sodium scandium aluminum carbide NaSc2Al7C7 (P-3m1, no. 164), (01-12) surface plane | ML-r2SCAN | surface energy σ 1.59 J/m2